compound	space group	functional	remark	result
K₃BS₃O₁₂	Ibca	ML-r²SCAN	-	mean electron mass 0.60 electron masses
Cu₃ScO₆	Ia-3	ML-r2SCAN+U	-	bulk modulus 169 GPa
AlAs₁₋ₓPₓ (x = 0.5625)–InₓGa₁₋ₓAs (x = 0.1875) heterointerface (substrate: GaAs(001))	-	ML-HSE06 + spin-orbit coupling	this method failed a lab check	hole barrier from the first layer into the second -0.84 eV
SiGe₂PS₂	P3m1	ML-HSE06	-	predicted band gap 0.43 eV